Task: estimate the ML-r2SCAN result for amorphous Ba0.85Si0.15Ox (remark: a learned potential made the glass).
Answer: static dielectric constant 16.7

Q: What does ML-r2SCAN give for amorphous hafnium zirconium oxynitride (Hf0.85Zr0.15O1.106N0.596) (remark: a learned potential made the glass)?
A: The static dielectric constant is 24.4.

Q: What does ML-r2SCAN give for amorphous Ta70Si23Ge7 oxide (remark: a learned potential made the glass)?
A: The static dielectric constant is 12.7.

Q: What does ML-r2SCAN give for amorphous S0.42Se0.32As0.26 (remark: a learned potential made the glass)?
A: The static dielectric constant is 8.2.

Q: What does ML-r2SCAN give for amorphous Hf66H28Te6 oxide (remark: a learned potential made the glass)?
A: The static dielectric constant is 16.7.

Task: estimate the ML-r2SCAN result for amorphous La38Zr36Al26 oxynitride with 27% N (remark: a learned potential made the glass).
Answer: static dielectric constant 22.2

Q: What does ML-r2SCAN give for amorphous Te0.77As0.12Ge0.07Sb0.04 (remark: a learned potential made the glass)?
A: The static dielectric constant is 32.9.

Q: What does ML-r2SCAN give for amorphous BCH (atomic ratio B:C:H = 51:26:23, 2.203 g/cm3) (remark: a learned potential made the glass)?
A: The static dielectric constant is 11.3.

Q: What does ML-r2SCAN give for amorphous Si63Ca26B11 oxide (remark: a learned potential made the glass)?
A: The static dielectric constant is 6.17.

Q: What does ML-r2SCAN give for amorphous Ti0.67Al0.2Hf0.13O1.9 (remark: a learned potential made the glass)?
A: The static dielectric constant is 23.4.

Task: estimate the ML-r2SCAN result for amorphous SiH (atomic ratio Si:H = 42:58, 2.073 g/cm3) (remark: a learned potential made the glass).
Answer: static dielectric constant 10.2

Q: What does ML-r2SCAN give for amorphous Bi0.81P0.19Ox (remark: a learned potential made the glass)?
A: The static dielectric constant is 23.8.

Task: estimate the ML-r2SCAN result for amorphous S61Y32Ti7 oxide (remark: a learned potential made the glass).
Answer: static dielectric constant 9.0

Task: estimate the ML-r2SCAN result for amorphous Ti0.5Ta0.48Si0.02O2.24 (remark: a learned potential made the glass).
Answer: static dielectric constant 22.9

Q: What does ML-r2SCAN give for amorphous Si71Sr24K5 oxide (remark: a learned potential made the glass)?
A: The static dielectric constant is 6.57.

Task: estimate the ML-r2SCAN result for amorphous silicon strontium yttrium oxynitride (Si0.58Sr0.25Y0.17O0.976N0.459) (remark: a learned potential made the glass).
Answer: static dielectric constant 10.6